{"formula": "Mg₂HgSe₃", "sg": "Cc", "case": "mercury-site lithium (Li_Hg), under the most favorable growth conditions for the defect", "xc": "ML-r²SCAN+rVV10 with HSE06 band edges", "remark": "further charges may be stable", "formation energy (EF = Eg/2) [eV]": 0.36}
{"formula": "Cd₅Te₄Se", "sg": "I4̄", "case": "hydrogen at an interstitial site (Hᵢ), under the most favorable growth conditions for the defect", "xc": "ML-r²SCAN with HSE06 band edges", "remark": "further charges may be stable", "formation energy (EF = Eg/2) [eV]": 1.66}
{"formula": "In2Te5", "sg": "Cc", "case": "In vacancy, in the growth that favours it most", "xc": "ML-r²SCAN+rVV10 with HSE06 band edges", "remark": "further charges may be stable", "formation energy (EF = Eg/2) [eV]": 0.79}
{"formula": "Ta2O5", "sg": "C2/c", "case": "Ta vacancy, in the growth that favours it most", "xc": "ML-r²SCAN with HSE06 band edges", "remark": "further charges may be stable", "formation energy (EF = Eg/2) [eV]": 6.13}